Compound	Space group	Method	Result
AuZr2	Pa-3	ML-r2SCAN	resistivity times mean free path 20 ×10⁻¹⁶ Ω m²
rhombohedral ThOsH6	No. 166	ML-r2SCAN	hole mass (along c) 2.0 m_e